Formula & Space group & Case & Theory & Remark & Result \\
\hline
Y$_{2}$CoNi$_{2}$ & No. 71 & - & ML-r2SCAN & - & formation energy -0.3 eV/atom \\
Hf$_{4}$PtGa$_{3}$ & No. 25 & - & ML-PBEsol & - & bulk modulus 145 GPa \\
Si & I41/amd & dilute Ag solute & ML-r2SCAN & - & heat of solution from its element 1.5 eV \\
Na$_{4}$GaBr$_{5}$ & No. 12 & - & ML-r²SCAN+rVV10 & - & hole mass 1.8 m_e \\
AgAsS$_{2}$(100) surface & No. 15 & - & ML-r²SCAN+rVV10 & - & ionization energy 5.4 eV \\
PrH$_{2}$(110)/cubic CdS(110) stack & - & - & ML-r²SCAN+rVV10 with HSE06 band edges & this method failed a lab check; 4f levels left out & electron barrier -0.1 eV \\
GaAs0.1875Sb0.8125/InAs on GaAs(001) & - & - & ML-HSE06 + SOC & this method failed a lab check & hole barrier from the first layer into the second 0.6 eV \\
melt-quenched amorphous Si–Ca–B–O (17.2 at.% Si, 12.1 at.% Ca, 9.7 at.% B and 61 at.% O) & - & - & ML-r²SCAN+rVV10 & a learned potential made the glass & Young's modulus 61 GPa \\
melt-quenched amorphous B–Si–O–N (20.8 at.% B, 20.8 at.% Si, 29.8 at.% O and 28.6 at.% N) & - & - & ML-r²SCAN+rVV10 & a learned potential made the glass & formation energy -1.8 eV/atom \\
Zr$_{35}$FeRe$_{21}$Po$_{2}$(021) surface & No. 59 & - & ML-r2SCAN & - & surface energy 2.0 J/m2 \\
Ru7Pa3O20 & Cmm2 & - & ML-r2SCAN & - & estimated band gap 0.0 eV \\
TiC(100)/Ar(111) stack & - & - & ML-r²SCAN+rVV10 with HSE06 band edges & this method failed a lab check & electron barrier 3.7 eV \\
Ti2AsS & R-3m & (0001) surface & ML-PBEsol & - & surface energy 1.2 J/m2 \\
SrMg$_{7}$Ge$_{8}$Si$_{8}$Se$_{8}$ & No. 1 & - & ML-HSEsol & - & estimated band gap 1.4 eV \\
ZnGeO3 & R-3 & I on O's site & ML-r²SCAN with HSE06 band edges & further charges may be stable & transition level above valence band (+1/0) 4.2 eV \\
Al0.8125Ga0.1875Sb0.6875P0.3125/Hg0.5Zn0.5Se on InP(001) & - & - & ML-HSE06 + SOC & this method failed a lab check & hole barrier from the first layer into the second 0.6 eV \\
melt-quenched amorphous Sn–Ta–Al–In–O (27.9 at.% Sn, 2 at.% Ta, 2 at.% Al, 1.7 at.% In and 66.4 at.% O) & - & - & ML-r²SCAN+rVV10 & a learned potential made the glass & formation energy -1.9 eV/atom \\
Si(110) on CaCO$_{3}$(21$\bar{3}$4) & - & - & ML-r²SCAN+rVV10 & this method failed a lab check & work of separation 0.9 J/m² \\
Al(001) on NaCl(001) (rock salt structure) & - & - & ML-r²SCAN+rVV10 & this method failed a lab check & work of separation 0.2 J/m² \\
Li$_{4}$Fe$_{2}$O$_{5}$(10$\bar{2}$) surface & No. 14 & from the bulk band edges & ML-HSE06 & - & ionization energy 5.6 eV \\
RaAg$_{2}$GeO$_{4}$ & No. 23 & - & ML-r2SCAN & - & electronic permittivity by r2SCAN 4.3 \\
LaCo$_{9}$Ge$_{4}$(112) surface & No. 140 & - & ML-r2SCAN & - & work function 4.0 eV \\
Fr$_{2}$RbNbSe$_{4}$ & No. 121 & - & ML-r²SCAN+rVV10 & - & hole mass 1.8 m_e \\
Zr4SnGe3Te8Se8 & P1 & - & ML-r²SCAN+rVV10 & - & mean electron effective mass 0.5 m_e \\